Estimates for ideal, clean interfaces

Compound & Method & Remark & Work of separation per unit area [J m⁻²] \\
\hline
hexagonal Tm(0001) deposited on α-Pt2Si(112) & surrogate r²SCAN+rVV10 & - & 4.38 \\
P63/mmc MnAs(10-11) on P-3m1 La2O2S(0001) & surrogate r²SCAN+rVV10 & this method failed a lab check: work of separation & 1.04 \\
P4/mmm FePd(101) on P42/mnm GeO2(100) & surrogate r²SCAN+rVV10 & this method failed a lab check: work of separation & 1.12 \\
cubic K2Se(111) deposited on trigonal Mg4Ta2O9(0001) & surrogate r²SCAN+rVV10 & - & 1.36 \\
ilmenite-type CaSnO3(01-12) deposited on hexagonal MoSe2(0001) & surrogate r²SCAN+rVV10 & - & 0.44 \\
cubic SiGe(110) deposited on orthorhombic Sb2Se3(101) & surrogate r²SCAN+rVV10 & - & 0.86 \\
Pnma NiGe(101) on Pnma NdBO3(101) & surrogate r²SCAN+rVV10 & this method failed a lab check: work of separation & 0.8 \\
AlB2-type YSi2(11-20) deposited on orthorhombic HfSi2(021) & surrogate r²SCAN+rVV10 & - & 1.76 \\
rhombohedral AlF3(01-12) deposited on rock-salt NaH(100) & surrogate r²SCAN+rVV10 & - & 0.38 \\
cubic La(100) deposited on cubic AlP(100) & surrogate r²SCAN+rVV10 & this method failed a lab check: work of separation & 2.58 \\
P-3m1 Sc2C(01-11) on P4/nmm ZrSiSe(001) & surrogate r²SCAN+rVV10 & - & 1.23 \\
fcc Al(110) deposited on rhombohedral NaTmS2(0001) & surrogate r²SCAN+rVV10 & this method failed a lab check: work of separation & 0.6 \\